Within ML-r2SCAN, Ca3ScV8Fe [I4/mmm] is found to have an estimated energy band gap of 0.00 eV.
Within ML-r2SCAN, a dilute P dopant in bcc molybdenum is found to have a ΔH_sol (elemental solute reference) of -0.04 eV.
the a-SiO2/a-HfO2 interface with Yb–Rb oxide interlayer (cation ratio 75:25) was studied in ML-r2SCAN (remark: a learned potential made the glass; this method failed a lab check; the HfO2 is largely crystalline), where its ΔVt equals -0.760 V.
R-3c RhF3(0001) on P63mc CdSe(0001)A was studied in ML-r2SCAN+rVV10 with HSE06 band edges, where its hole barrier from RhF3 into CdSe equals -0.89 eV.